## CsNa3SnO4 [I41/a]
ML-r2SCAN shifted to the HSE06 gap results
lowest photon energy with direct absorption coefficient α_dir ≥ 1 μm⁻¹: 4.19 eV

## MgBiO₂F [P4mm]
ML-r2SCAN shifted to the HSE06 gap results
lowest photon energy with direct absorption coefficient α_dir ≥ 1 μm⁻¹: 4.14 eV

## UBaRb₂Te₄ [P2/m]
ML-r2SCAN+rVV10 shifted to the HSE06 gap results
lowest photon energy with direct absorption coefficient α_dir ≥ 1 μm⁻¹: 2.19 eV

## GaFe₃As₃O₁₂ [Imma]
ML-r2SCAN+U shifted to the HSE06 gap results
lowest photon energy with direct absorption coefficient α_dir ≥ 1 μm⁻¹: 2.83 eV